Estimates, from a fitted model

# ML-estimated fundamental gap [eV]; ML-estimated formation enthalpy [eV/at.]
NaLa5BaO9: 4.9 -3.44
CdCr2Se3.2Te0.8: 1.1 -0.67
Rb3AsSe3: 2.3 -1.06
Lu10S14O: 3.0 -2.41
Al2MgS6Sn: 2.6 -1.15
Na4MnN6O12: 2.6 -0.89
Ag2RbTeO6: 1.6 -0.86
EuTl2S4Ge: 1.9 -0.99
RuLi2SeO6: 1.9 -1.47
InFe0.986Ni0.014O3: 2.0 -1.81
Gd4Si2S3Se7: 2.1 -1.62
Cr2BeS4: 1.5 -1.00
Co0.9Y0.1O: 2.1 -1.56
Gd3WBr3O6 [P63/m]: 3.4 -2.94
PbBi0.17Sb1.83Te4 [R-3m]: 0.23 -0.20
H8C2SeBr2N4O2 [P21/c]: 3.9 -0.31
BaNdAgSe3: 2.1 -1.75
Bi2Te2.2Se0.8: 0.24 -0.19
In2Bi2.95La0.05Se7I: 1.2 -0.46
DyV2ErO8: 3.6 -3.17
YVMo2S0.8O7.2: 1.1 -2.43
Ba2SrSi2B4O13: 7.0 -3.15
CuSbPbSe2S: 1.0 -0.35
AsOsTe0.92O0.08: 0.71 -0.27